# Approximate values from a learned model for materials that may not exist

formula, space group, system, method, remark, result
Ca2Sn(100) [Pnma] on top of CaO(100) [Fm-3m], -, -, ML-r2SCAN+rVV10, this method failed a lab check, interface separation energy 0.74 J m⁻²
Bi4Si3O12, I-43d, -, ML-DFT-r2SCAN, -, electronic dielectric permittivity εel (r2SCAN meta-GGA) 3.90
MoRuPd, Cmcm, -, ML-DFT-r2SCAN, -, plasma frequency 4.85 eV
Zr2Cr2Cu3, C2/m, (31-1) surface, an ML model of the study of adsorption in HSE06 (starting from r2SCAN's structures), -, hydrogen adsorption energy calculated with the HSE06 hybrid functional -1.03 eV
Ga2CdCl8, "Pc, no. 7", "Ga–Cd antisite pair, charge: 0", ML-r2SCAN+rVV10, -, defect formation energy E_form of a closely spaced antisite pair 1.48 eV
NiAl(110) on K-ended KMgF3(001) (cubic perovskite structure), -, -, ML-r2SCAN+rVV10 with HSE06 band edges, -, Schottky barrier height for electrons 4.35 eV
BiAsS4, "P3121, no. 152", -, ML-DFT-HSE06, -, ε∞ 6.78
U8PbBa23O48, "P1, no. 1", -, ML-r2SCANh, -, predicted band-gap energy 2.85 eV
"largely disordered Cr3Ca/a-HfO2 gate stack, with 4.5 O/nm² at the interface", -, -, ML-DFT-r2SCAN, a learned potential made the glass; this method failed a lab check, effective work function 3.49 eV
AgKGeS3, "Pc, no. 7", "(010) slab, from the bulk band edges", ML-DFT-HSE06, -, ionisation energy 5.91 eV
Ba3BPS7, P63, -, ML-r2SCAN+rVV10, without LO-TO splitting, ω_max(Γ) 772 cm⁻¹
HBrO3, "P212121, no. 19", -, ML-DFT-r2SCAN, -, bulk modulus B 16.7 GPa
CoHf4P, "P4/mcc, no. 124", (100) slab, ML-DFT-r2SCAN, -, surface energy per unit area 1.93 J m⁻²
"YSF(0001) [P63/mmc] covered by TiAl3(101) [I4/mmm], fit 3", -, -, ML-r2SCAN+rVV10 with HSE06 band edges, this method failed a lab check, Schottky barrier height for electrons 0.58 eV
Ta2Mg2O7, "C2/m, no. 12", "(021) slab, from the bulk band edges", ML-DFT-HSE06, -, ionisation energy 9.38 eV
Cd2GeSiP4, "I-4, no. 82", C dopant on a P site, ML-r2SCAN with HSE06 band edges, further charges may be stable, transition level ε(0/-) measured from the VBM 0.08 eV